These calculated values have been blurred a little, so none is exact.

Method: approximate r2SCAN+rVV10 with HSE06 band edges; property: band offset CBM(PtAs$_2$) − CBM(CuBSe$_2$); structure: a PtAs$_2$(100)/CuBSe$_2$(110) stack; value: -1.49 eV.
Turning to a MgTiO$_3$(0001)/WSe$_2$(0001) stack, the approximate r2SCAN+rVV10 with HSE06 band edges band offset CBM(MgTiO$_3$) − CBM(WSe$_2$) amounts to 2.1 eV.
Evaluating the band offset CBM(BaCu$_2$Se$_2$) − CBM(FeP$_2$) for Pnma BaCu2Se2(001) on Pnnm FeP2(010) with approximate r2SCAN+rVV10 with HSE06 band edges gives 0.60 eV.
The approximate r2SCAN+rVV10 with HSE06 band edges data give the band offset CBM(Ar) − CBM(PbClF) for Fm-3m Ar(100) on P4/nmm PbClF(001) as 2.9 eV.
The short answer is that the approximate r2SCAN+rVV10 with HSE06 band edges band offset CBM(TeO$_2$) − CBM(CaF$_2$) for a TeO$_2$(110)/CaF$_2$(111) stack is -2.33 eV.
